Output of a DFT surrogate for real and hypothetical materials (not simulated directly):

ML-DFT (r2SCAN) run on orthorhombic Ca₂LaY₂Al intermetallic in Pnma, orthorhombic finished: interband part of Im ε(ω) at a photon energy of 3 eV = 7.21